Neural-network predictions for materials that may not exist (not first-principles results):

Formula	Functional	Unrelaxed work of separation [J/m²]
monolayer Sb<sub>2</sub>Te<sub>3</sub> on a Sc(0001) electrode	ML-r2SCAN+rVV10	4.09
monolayer PbI<sub>2</sub> on an Ir(111) electrode	ML-r2SCAN+rVV10	0.45
monolayer SnSe<sub>2</sub> on a Hf(0001) electrode	ML-r2SCAN+rVV10	6.79
monolayer WSSe (Se side down) on HfSiS	ML-r2SCAN+rVV10	0.30
monolayer Bi<sub>2</sub>Se<sub>3</sub> on a TiC(100) electrode	ML-r2SCAN+rVV10	0.43
monolayer arsenene on an Au(110) electrode	ML-r2SCAN+rVV10	1.00
monolayer BiOBr on 1T-TaSe2	ML-r2SCAN+rVV10	0.23
monolayer SnS<sub>2</sub> on a Ru(11-20) electrode	ML-r2SCAN+rVV10	7.41
monolayer SnS on a Ni(100) electrode	ML-r2SCAN+rVV10	2.76
monolayer phosphorene on PdTe2	ML-r2SCAN+rVV10	0.33
monolayer MoS2 on VN(100)	ML-r2SCAN+rVV10	0.68
monolayer InSe on a Hf(0001) electrode	ML-r2SCAN+rVV10	4.65